Approximate values from a learned model for materials that may not exist (not calculations)

We ran an ML model of a learned potential on Si0.76Al0.18Ti0.06O1.91 glass and found that its ρ_mass is 2.26 g/cm^3. We ran an ML model of a learned potential on Ge0.15Si0.19Te0.66 glass and found that its ρ_mass is 4.67 g/cm^3. We ran an ML model of a learned potential on Ge0.17Sb0.06Te0.77 glass and found that its ρ_mass is 5.54 g/cm^3. When amorphous As66Sr34 oxynitride with 37% N is calculated with an ML model of a learned potential, the ρ_mass is 4.26 g/cm^3. We ran an ML model of a learned potential on amorphous Sb45Ti33Sc22 oxide and found that its ρ_mass is 4.38 g/cm^3. We ran an ML model of a learned potential on Al0.8Ta0.15Si0.05O1.675 glass and found that its ρ_mass is 3.94 g/cm^3. We ran an ML model of a learned potential on amorphous S22Ge26Al14Se38 and found that its ρ_mass is 3.82 g/cm^3. We ran an ML model of a learned potential on amorphous Si93Y7 oxide and found that its ρ_mass is 2.35 g/cm^3. We ran an ML model of a learned potential on Np0.11Ge0.21As0.22Te0.37Se0.09 glass and found that its ρ_mass is 5.07 g/cm^3. When a-MgO-La2O3-SiO2 (molar ratio 62.1:13:24.9) is calculated with an ML model of a learned potential, the ρ_mass is 3.97 g/cm^3. We ran an ML model of a learned potential on Si0.66Sr0.25La0.09O1.705 glass and found that its ρ_mass is 3.26 g/cm^3. When GeScAlTaOxNy glass (Ge:Sc:Al:Ta = 43:27:21:9, O:N = 75:25) is calculated with an ML model of a learned potential, the ρ_mass is 4.31 g/cm^3. When Si0.24Sb0.13Te0.31Se0.32 glass is calculated with an ML model of a learned potential, the ρ_mass is 4.16 g/cm^3. When amorphous Si71Al20Y9 oxynitride with 13% N is calculated with an ML model of a learned potential, the ρ_mass is 2.70 g/cm^3. When Si0.53Sc0.47O1.765 glass is calculated with an ML model of a learned potential, the ρ_mass is 2.90 g/cm^3. When Si0.97Mg0.03O1.97 glass is calculated with an ML model of a learned potential, the ρ_mass is 2.19 g/cm^3. We ran an ML model of a learned potential on Si0.64Al0.22Mg0.09Ti0.05O1.8 glass and found that its ρ_mass is 2.36 g/cm^3. When amorphous Si47Sc30Y16Ti7 oxide is calculated with an ML model of a learned potential, the ρ_mass is 3.26 g/cm^3. When Al0.58Si0.3Sc0.12O1.65 glass is calculated with an ML model of a learned potential, the ρ_mass is 2.77 g/cm^3. When amorphous Te95Sc5 oxynitride with 9% N is calculated with an ML model of a learned potential, the ρ_mass is 4.67 g/cm^3. When Sc0.56Si0.44O1.72 glass is calculated with an ML model of a learned potential, the ρ_mass is 3.10 g/cm^3. When amorphous Ge23As19Si9Se49 is calculated with an ML model of a learned potential, the ρ_mass is 4.14 g/cm^3. When SiAlScOxNy glass (Si:Al:Sc = 74:22:4, O:N = 80:20) is calculated with an ML model of a learned potential, the ρ_mass is 2.56 g/cm^3. When Si0.61Al0.26La0.13O1.805 glass is calculated with an ML model of a learned potential, the ρ_mass is 2.90 g/cm^3.